# Values estimated by a neural network for possibly hypothetical materials

Zn2TeS (space group P-4m2) by ML-r²SCAN+D4 → bulk modulus B0 62 GPa
Bi1 Fe2 Ga1 O6 (space group #146) by ML-r²SCAN+U (remark: without LO-TO splitting) → ω_max(Γ) 657 1/cm
2L-InGeSe3 by ML-r²SCAN+rVV10 (remark: this method failed a lab check) → work of separation 0.256 J/m²
amorphous tantalum silicon titanium oxide (Si/(Ta+Si+Ti) = 0.35, Ti/(Ta+Si+Ti) = 0.27) by ML-r²SCAN with HSE06's shift (remark: a learned potential made the glass; this method failed a lab check) → estimated Tauc gap 4.53 eV